Estimated by a model fitted to DFT

{"formula": "rhombohedral B13C2(0001) deposited on cubic LaSn3(111)", "xc": "ML-estimated r2SCAN+rVV10", "ideal work of separation [J/m²]": 2.11}
{"formula": "NaCl-type TbAs(100) deposited on cubic Ir3Ge7(100)", "xc": "ML-estimated r2SCAN+rVV10", "ideal work of separation [J/m²]": 1.35}
{"formula": "cubic SrHg(100) deposited on cubic YPd3(100)", "xc": "ML-estimated r2SCAN+rVV10", "ideal work of separation [J/m²]": 2.86}
{"formula": "TiN(001) deposited on YB-terminated YB2(11−21) (aluminium diboride structure)", "xc": "ML-estimated r2SCAN+rVV10", "remark": "this method has passed no lab check, and failed one on pairs that react", "ideal work of separation [J/m²]": 1.67}
{"formula": "cubic YH2(111) deposited on rhombohedral Bi2Te2S(0001)", "xc": "ML-estimated r2SCAN+rVV10", "remark": "this method failed a lab check: work of separation", "ideal work of separation [J/m²]": 0.84}
{"formula": "Tl(0001) on LiGaO2(010) (β-NaFeO2 structure)", "xc": "ML-estimated r2SCAN+rVV10", "remark": "this method failed a lab check: a work of adhesion's change between two substrates", "ideal work of separation [J/m²]": 0.57}
{"formula": "I4/mmm VNi3(112) on Fddd RuGa2(010)", "xc": "ML-estimated r2SCAN+rVV10", "remark": "this method failed a lab check: work of separation", "ideal work of separation [J/m²]": 3.89}
{"formula": "anti-ThCr2Si2-type La2BiO2(103) deposited on tetragonal FeGa3(101)", "xc": "ML-estimated r2SCAN+rVV10", "remark": "this method failed a lab check: work of separation", "ideal work of separation [J/m²]": 1.41}